C16H6AuCuF10N2 (P1)
functional: ML-r²SCAN+rVV10 shifted to the HSE06 gap
direct-transition absorption onset at α = 1 × 10⁴ cm⁻¹: 3.7 eV

YAg3Au4 (P4/mmm, no. 123)
functional: ML-r2SCAN meta-GGA
interband imaginary permittivity ε″ at 3 eV: 5.7